Formula, Symmetry, Functional, Estimated band gap in the presence of spin-orbit coupling [eV]
ZrLu₂Rb₂Te₆, C2/m, ML-HSE06, 1.04